{"compound": "Mn₆RhGe₆", "space_group": "P6/mmm", "method": "ML-r2SCAN", "orientation-averaged linear expansion coefficient α(300 K) [ppm/K]": 14.7}